β-Ta2N(0001) grown on CaMg(111) (Pm-3m)
functional: ML-r²SCAN+rVV10
work function difference (Ta2N minus CaMg): 1.71 eV

Ti4GaMg2 (Cmcm)
functional: ML-r²SCAN
rms electron group velocity at EF: 2.36 ×10⁵ m/s

Y3AlOs2Ir2 (P4/mmm)
functional: ML-r²SCAN
total magnetic moment per atom: 0.001 μB/atom

Ta3Bi2S2 (C2/m)
functional: ML-r²SCAN
minimum unscreened plasma frequency: 1.77 eV

Zn3ScN3 (R3)
functional: ML-r²SCAN
estimated minimum vertical gap between the valence and conduction bands: 1.29 eV

ordered Hf0.3125Ti0.6875O2 (I-4m2)
functional: ML-r²SCAN
vib. free energy (200 K): 61.4 meV per atom

Cr2Ni9As (P-1)
functional: ML-r²SCAN
elastic stiffness C44: 103.3 GPa

Fr2OsBr2F4 (I4/mmm)
functional: ML-r²SCAN+rVV10
ΔE to next CB (same spin): 0.02 eV

Ag2GeSeS2 (Imm2)
functional: ML-r²SCAN and r²SCAN+rVV10
index of refraction: 2.90

N6H6O2S (P2_1/c)
functional: ML-r²SCAN+rVV10
estimated minimum vertical gap between the valence and conduction bands: 4.77 eV

Tl2Pb2O5 (Pbam)
functional: ML-r²SCAN
total magnetic moment per atom: 0.000 μB/atom

Na2Be(CO3)2 (P-1)
functional: ML-HSE06
estimated minimum vertical gap between the valence and conduction bands: 6.98 eV

Zr12AlZnInSn (C2/m)
functional: ML-r²SCAN
spectral reflectance R(λ) at 550 nm: 55.7 %

AgInTiSe4 (Imma)
functional: ML-r²SCAN
CIELAB lightness L*: 63.0

Sc12Ga10AgPd (F-43m)
functional: ML-r²SCAN
imaginary part of the interband dielectric function at 0.5 eV: 56

Mn4VSn4O13 (P-4m2)
functional: ML-r²SCAN+U+rVV10
maximum atomic magnetic moment μ_max: 4.3 μ_B